Machine-learning estimates, not calculations

Q: What does ML-r2SCAN+rVV10 give for P$\bar{3}$m1 Ag$_2$F(01$\bar{1}$1) grown on Fm$\bar{3}$m Ag(110)?
A: The work of separation is 1.56 J/m².